Estimated by a model fitted to DFT

crystal; functional; remark; result
Fm-3m HoS(100) on Fd-3m LuRh2(111); ML-estimated r2SCAN+rVV10; -; ideal work of separation (W_sep) 2.33 J m⁻²
cubic NbN(100)/orthorhombic Te₂SO₇(010); ML-estimated r2SCAN+rVV10; this method failed a lab check: work of separation; ideal work of separation (W_sep) 0.9 J m⁻²
N-terminated Ta₂N(11−21) (ε-Fe2N type) covered by Ag(001); ML-estimated r2SCAN+rVV10; this method has passed no lab check, and failed one on pairs that react; separation work 1.5 J m⁻²
P4/mmm NbIr(110) on I-4 ZnAl2Te4(100); ML-estimated r2SCAN+rVV10; this method failed a lab check: work of separation; ideal work of separation (W_sep) 1.89 J m⁻²
orthorhombic YGe(111)/tetragonal SnO(001); ML-estimated r2SCAN+rVV10; this method failed a lab check: work of separation; ideal work of separation (W_sep) 0.61 J m⁻²
B₂O₃(01−11) (trigonal boria type) covered by Bi(0001); ML-estimated r2SCAN+rVV10; this method failed a lab check: a work of adhesion's change between two substrates; separation work 0.2 J m⁻²
TaN(10-10) [P-6m2]/orthorhombic Sr₃SiO(010); ML-estimated r2SCAN+rVV10; this method failed a lab check: work of separation; ideal work of separation (W_sep) 1.24 J m⁻²
tetragonal TaO₂(100)/cubic ThRh₃(100); ML-estimated r2SCAN+rVV10; -; ideal work of separation (W_sep) 2.1 J m⁻²
OsB₂(110) (ruthenium diboride type) covered by Ta(110); ML-estimated r2SCAN+rVV10; this method has passed no lab check, and failed one on pairs that react; separation work 5.38 J m⁻²
rhombohedral NiCl₂(0001)/cubic CsBr(110); ML-estimated r2SCAN+rVV10; -; ideal work of separation (W_sep) 0.22 J m⁻²
tetragonal TaP(001)/hexagonal Hf(0001); ML-estimated r2SCAN+rVV10; -; ideal work of separation (W_sep) 4.88 J m⁻²
orthorhombic NbB(001)/hexagonal ScB₂(11-20); ML-estimated r2SCAN+rVV10; -; ideal work of separation (W_sep) 3.86 J m⁻²
hexagonal BeO(0001)B/orthorhombic Si₂N₂O(100); ML-estimated r2SCAN+rVV10; -; ideal work of separation (W_sep) 4.08 J m⁻²
P-6m2 TaN(10-10) on Pm-3m PrMg(100); ML-estimated r2SCAN+rVV10; -; ideal work of separation (W_sep) 2.65 J m⁻²
hexagonal NbAu₂(11-20)/hexagonal Co(10-11); ML-estimated r2SCAN+rVV10; -; ideal work of separation (W_sep) 4 J m⁻²
tetragonal BaZrN₂(001)/tetragonal Pb₂ZrTiO₆(110) [perovskite (100)]; ML-estimated r2SCAN+rVV10; -; ideal work of separation (W_sep) 2.86 J m⁻²
cubic Pd(100)/cubic Co₂FeAl(110); ML-estimated r2SCAN+rVV10; -; ideal work of separation (W_sep) 4.47 J m⁻²
Pm-3m MgAu(111) on P6/mmm YSi2(11-20); ML-estimated r2SCAN+rVV10; -; ideal work of separation (W_sep) 1.74 J m⁻²
hexagonal VB₂(10-12)/cubic LaP(100); ML-estimated r2SCAN+rVV10; this method failed a lab check: work of separation; ideal work of separation (W_sep) 2.51 J m⁻²
cubic Ir₂P(111)/hexagonal AuSn(0001); ML-estimated r2SCAN+rVV10; -; ideal work of separation (W_sep) 2.33 J m⁻²
tetragonal MgSb₂O₆(100)/cubic OsSi(100); ML-estimated r2SCAN+rVV10; -; ideal work of separation (W_sep) 2.87 J m⁻²
tetragonal FePd(101)/hexagonal TaSi₂(10-11); ML-estimated r2SCAN+rVV10; -; ideal work of separation (W_sep) 3.64 J m⁻²
tetragonal Zr₂Ni(110)/cubic BaO(100); ML-estimated r2SCAN+rVV10; this method failed a lab check: work of separation; ideal work of separation (W_sep) 1.82 J m⁻²
Fm-3m TbN(100) on I4/mcm Ba3SiO5(001); ML-estimated r2SCAN+rVV10; -; ideal work of separation (W_sep) 0.75 J m⁻²